The ML-estimated formation enthalpy characteristic of Ni0.8Zn0.2O is -1.41 eV atom⁻¹.
The ML-estimated low-frequency dielectric constant of In3O6Yb equals 10.